{"formula": "glassy Te-Ge-Se (17 at.% Ge and 14 at.% Se, balance Te)", "xc": "ML-r2SCAN+rVV10", "remark": "a learned potential made the glass", "formation energy [eV/atom]": 0.04}
{"formula": "Sc5Ir2", "sg": "C2/c, #15", "xc": "ML-DFT-r2SCAN", "plasma frequency [eV]": 1.81}
{"formula": "Ti2SnRuRh4", "sg": "C2/m, #12", "xc": "ML-DFT-r2SCAN", "plasma frequency [eV]": 3.16}
{"formula": "RbCeSnP12Os4", "sg": "Im-3, #204", "case": "at T = 300 K", "xc": "ML-DFT-r2SCAN", "isotopically pure lattice thermal conductivity [W/(m K)]": 7.1}
{"formula": "ZnBi6Si", "sg": "P4/mmm, #123", "xc": "ML-DFT-r2SCAN", "predicted band gap [eV]": 0.00}
{"formula": "PbGe4Te4Se(24-61) surface", "sg": "R3m, #160", "xc": "ML-DFT-r2SCAN", "ionization energy [eV]": 4.79}
{"formula": "CaLaGe6Rh2", "sg": "P4mm, #99", "xc": "ML-DFT-r2SCAN", "shear modulus [GPa]": 36.9}
{"formula": "amorphous Zn47Hf34As19 oxide", "xc": "ML-r2SCAN+rVV10", "remark": "a learned potential made the glass", "density [g/cm³]": 6.85}
{"formula": "YIn3O6", "sg": "P6/mmm", "case": "(11-20) surface, from the bulk band edges", "xc": "ML-DFT-r2SCAN", "ionization energy [eV]": 6.07}
{"formula": "NiSb(0001)/AlAs(111)B Schottky contact, lattice match 3", "xc": "ML-r2SCAN+rVV10 with HSE06 band edges", "remark": "this method failed a lab check", "electron barrier [eV]": 1.02}
{"formula": "glassy Sn-Ti-O (cation ratio Sn:Ti = 62:38)", "xc": "ML-DFT-r2SCAN", "remark": "a learned potential made the glass", "static dielectric constant": 18.0}
{"formula": "CaTi0.75Zr0.25O3/LaSc0.5Ga0.5O3 heterostructure, strained to SrTiO3 (001)", "xc": "an ML model of a dielectric-dependent hybrid with spin–orbit coupling", "remark": "this method failed a lab check", "hole barrier from the first layer into the second [eV]": -0.04}
{"formula": "KSbF5", "sg": "Cm, #8", "xc": "ML-DFT-r2SCAN", "electronic permittivity": 2.13}
{"formula": "glassy Se-Zn (9 at.% Zn, balance Se)", "xc": "ML-r2SCAN with HSE06's shift", "remark": "a learned potential made the glass; this method failed a lab check", "predicted Tauc gap [eV]": 1.39}
{"formula": "Ba2Ge4Te3Se7", "sg": "F-43m, #216", "xc": "ML-r2SCAN+rVV10", "predicted band gap [eV]": 1.27}
{"formula": "LiCdGaP2", "sg": "Fdd2, #43", "xc": "ML-HSE06 with spin-orbit coupling", "predicted band gap [eV]": 1.59}
{"formula": "BL PdCu2Te4", "xc": "ML-r2SCAN+rVV10", "remark": "this method failed a lab check", "work of separation [J/m²]": 0.568}
{"formula": "ferroelectric orthorhombic HfO2(100) on ZrPtGe(100)", "xc": "ML-r2SCAN+rVV10", "remark": "this method failed a lab check", "work of separation [J/m²]": 2.67}
{"formula": "Zn3HfO8", "sg": "Cc", "xc": "ML-r2SCAN+U", "shear modulus [GPa]": 39.7}
{"formula": "Ca4TiN5", "sg": "C2/m, #12", "case": "V_N^{0} center, nitrogen chemical potential at its upper limit", "xc": "ML-DFT-r2SCAN", "formation energy [eV]": -0.47}
{"formula": "amorphous Al14Te42S44", "xc": "ML-r2SCAN+rVV10", "remark": "a learned potential made the glass", "formation energy [eV/atom]": -0.30}
{"formula": "Ca3CdNi8O20", "sg": "Pma2", "case": "temperature: 300", "xc": "ML-DFT-r2SCAN", "mean lattice thermal conductivity with one isotope of each element at 300 K by the Boltzmann equation in r2SCAN [W/(m K)]": 10.5}
{"formula": "CdS(10-10) covered by LaAs", "xc": "ML-DFT-r2SCAN", "interface energy [J/m²]": -0.58}
{"formula": "glassy B-doped Al2O3 (19 cation % B)", "xc": "ML-r2SCAN+rVV10", "remark": "a learned potential made the glass", "density [g/cm³]": 2.98}